# Values estimated by a neural network (not simulated directly)

ML-r2SCAN+rVV10 on a learned potential's paths predicts that Se migration by the vacancy mechanism in SnSe in Pnma (charge: -2, path: the easiest) has an E<sub>m</sub> of 0.6 eV.

ML-r2SCAN+rVV10 on a learned potential's paths gives Eu migration by the interstitial mechanism in Eu4OI6 in P63mc (charge: 2, path: the easiest) an E<sub>m</sub> of 1.9 eV.